# Predictions of a model fitted to DFT for known or invented materials (not calculations)

ML-r2SCAN, quasi-harmonic to first order predicts that La7TiCu3Ir5 (P4/nmm) has a r²SCAN orientation-averaged coefficient of linear thermal expansion at 300 K of 10.3 10⁻⁶/K.

ML-r2SCAN predicts that Nd (neodymium) (P6/mmm) has an orientation-averaged linear expansion coefficient α(300 K) of 10.3 10⁻⁶/K.

ML-r2SCAN predicts that CrNiSi4 (P4/mmm) has an orientation-averaged linear expansion coefficient α(300 K) of 8.2 10⁻⁶/K.

ML-r2SCAN, quasi-harmonic to first order predicts that ScSbO4 (P21/c) has a r²SCAN orientation-averaged coefficient of linear thermal expansion at 300 K of 3.9 10⁻⁶/K.

ML-r2SCAN, quasi-harmonic to first order gives Cs2Sn2Se3 (P213) a r²SCAN orientation-averaged coefficient of linear thermal expansion at 300 K of 29.2 10⁻⁶/K.

ML-r2SCAN, quasi-harmonic to first order predicts that Co5Ru (Amm2) has a r²SCAN orientation-averaged coefficient of linear thermal expansion at 300 K of 11.7 10⁻⁶/K.

ML-r2SCAN predicts that EuV9Ge3C10 (Pm-3n) has an orientation-averaged linear expansion coefficient α(300 K) of 7.0 10⁻⁶/K.

ML-r2SCAN, quasi-harmonic to first order predicts that Rh2GeAs (P21/m) has a r²SCAN orientation-averaged coefficient of linear thermal expansion at 300 K of 9.4 10⁻⁶/K.

ML-r2SCAN+rVV10, quasi-harmonic to first order gives Ba3SiSe5 (I4/mcm) a r²SCAN orientation-averaged coefficient of linear thermal expansion at 300 K of 18.5 10⁻⁶/K.

ML-r2SCAN predicts that Cs3Bi5O9 (P31m) has an orientation-averaged linear expansion coefficient α(300 K) of 16.0 10⁻⁶/K.

ML-r2SCAN, quasi-harmonic to first order predicts that SrCrMnP2 (I-4m2) has a r²SCAN orientation-averaged coefficient of linear thermal expansion at 300 K of 14.7 10⁻⁶/K.

ML-r2SCAN gives Y3SbO7 (C2221) an orientation-averaged linear expansion coefficient α(300 K) of 5.1 10⁻⁶/K.

ML-r2SCAN, quasi-harmonic to first order predicts that Na3Y4Zr3V3O21 (C2/c) has a r²SCAN orientation-averaged coefficient of linear thermal expansion at 300 K of 9.4 10⁻⁶/K.

ML-r2SCAN+rVV10, quasi-harmonic to first order gives Ag8PbMg16CdGa6S32 (P1) a r²SCAN orientation-averaged coefficient of linear thermal expansion at 300 K of 5.2 10⁻⁶/K.

ML-r2SCAN, quasi-harmonic to first order gives BaRh2O4 (Fd-3m) a r²SCAN orientation-averaged coefficient of linear thermal expansion at 300 K of 5.5 10⁻⁶/K.

ML-r2SCAN, quasi-harmonic to first order predicts that BeIn2SnN4 (I-42m) has a r²SCAN orientation-averaged coefficient of linear thermal expansion at 300 K of 4.8 10⁻⁶/K.

ML-r2SCAN, quasi-harmonic to first order predicts that LuCr4As8 (F-43m) has a r²SCAN orientation-averaged coefficient of linear thermal expansion at 300 K of 10.8 10⁻⁶/K.

ML-r2SCAN predicts that Ba2GeO4 (I4/mmm) has an orientation-averaged linear expansion coefficient α(300 K) of 11.9 10⁻⁶/K.

ML-r2SCAN predicts that Ba24HfAl2Si7O43 (P4/ncc) has an orientation-averaged linear expansion coefficient α(300 K) of 11.8 10⁻⁶/K.

ML-r2SCAN+rVV10 gives Cd7ZnS8 (F-43m) an orientation-averaged linear expansion coefficient α(300 K) of 4.1 10⁻⁶/K.

ML-r2SCAN+rVV10 predicts that NiTe2 (nickel ditelluride) (P4/n) has an orientation-averaged linear expansion coefficient α(300 K) of 13.3 10⁻⁶/K.

ML-r2SCAN, quasi-harmonic to first order gives MnSiIrPd3Ru2 (Fm-3m) a r²SCAN orientation-averaged coefficient of linear thermal expansion at 300 K of 9.7 10⁻⁶/K.

ML-r2SCAN predicts that InAsO4 (P3121) has an orientation-averaged linear expansion coefficient α(300 K) of 8.7 10⁻⁶/K.

ML-r2SCAN, quasi-harmonic to first order predicts that Th6AgMo6S12O4 (Pmm2) has a r²SCAN orientation-averaged coefficient of linear thermal expansion at 300 K of 8.0 10⁻⁶/K.

ML-r2SCAN gives PtAsSe (P213) an orientation-averaged linear expansion coefficient α(300 K) of 9.5 10⁻⁶/K.

ML-r2SCAN predicts that Zr3Fe6Ge3As (P-3m1) has an orientation-averaged linear expansion coefficient α(300 K) of 10.3 10⁻⁶/K.

ML-r2SCAN predicts that Cu2GaO4 (Pmn21) has an orientation-averaged linear expansion coefficient α(300 K) of 7.5 10⁻⁶/K.

ML-r2SCAN gives TiCu3 (Pm-3m) an orientation-averaged linear expansion coefficient α(300 K) of 12.7 10⁻⁶/K.

ML-r2SCAN gives Al8SbP7 (F-43m) an orientation-averaged linear expansion coefficient α(300 K) of 4.0 10⁻⁶/K.

ML-r2SCAN, quasi-harmonic to first order gives Ho2TaNbO8 (C2) a r²SCAN orientation-averaged coefficient of linear thermal expansion at 300 K of 10.2 10⁻⁶/K.

ML-r2SCAN, quasi-harmonic to first order gives MnRuO4 (I41/a) a r²SCAN orientation-averaged coefficient of linear thermal expansion at 300 K of 7.6 10⁻⁶/K.

ML-r2SCAN+rVV10 predicts that CTe (R3m) has an orientation-averaged linear expansion coefficient α(300 K) of 14.0 10⁻⁶/K.